Machine-learning estimates, not calculations

When a nearest-neighbor pair of interstitial N and an Y_Hf substitution in monoclinic HfO2 is calculated with estimated HSE06 (remark: shallow levels aren't counted), the transition level above valence band (-1/-2) is 2.86 eV.